# Machine-learning estimates for materials that may not exist (not calculations)

ML-r²SCAN run on NiAuZn(20-3) slab [Cm] finished: E_surf = 1.26 J m⁻²
ML-GW (G0W0@r2SCAN) run on Cs4HgB12As4 [P2_1/m] finished: predicted energy gap = 2.35 eV